Within ML-r2SCAN meta-GGA, MgPd2MnO6 (space group P6/mmm) (remark: without LO-TO splitting) is found to have a highest phonon wavenumber at q = 0 (without LO–TO splitting) of 657 cm-1.
Within ML-HSE06 hybrid DFT, Pb24H24FeN6S2Se2 (space group P-1) is found to have a predicted band gap Eg of 1.12 eV.